As₂S₃(010) with a WN(101̄2) overlayer; ML-r²SCAN+rVV10 with HSE06 band edges (remark: this method failed a lab check); φBn: 1.7 eV
orthorhombic ordered Hf₀.₂₅Ti₀.₇₅HgS₃ [Fmm2, no. 42]; ML-HSE06 with spin–orbit coupling; mh: 0.9 m0
BAs [R-3m], interstitial H; an ML model of the study of a defect (r²SCAN+rVV10, against HSE06's band edges) (remark: further charges may be stable); energy of formation of the defect with the Fermi energy at the gap centre, in the growth limit that favours it: 2.5 eV
tetragonal CsLaCa₂P₂ (cesium lanthanum calcium phosphide) [P4mm, no. 99]; ML-HSE06 hybrid DFT; estimated energy gap: 0.0 eV